Estimated by a model fitted to DFT

| compound | theory | work of separation [J/m^2] |
|---|---|---|
| CaCN2(11-20) grown on NiO(100) | ML-estimated r2SCAN+rVV10 | 0.9 |
| Ir3Ge7(100) grown on LaCuO3(01-12) | ML-estimated r2SCAN+rVV10 | 3.05 |
| I4/mcm W5Si3(100) on Pm-3m NbO(100) | ML-estimated r2SCAN+rVV10 | 2.95 |
| CaPtO3(011) grown on Ba3P4(110) | ML-estimated r2SCAN+rVV10 | 2.22 |
| TaSb2(20-1) grown on Tm(0001) | ML-estimated r2SCAN+rVV10 | 2.68 |
| ThIr5(0001) grown on Pd(110) | ML-estimated r2SCAN+rVV10 | 4.22 |
| AuSn(0001) grown on Sc2C(0001) | ML-estimated r2SCAN+rVV10 | 2.82 |
| Ir3Si4(100) grown on Ho(10-10) | ML-estimated r2SCAN+rVV10 | 4 |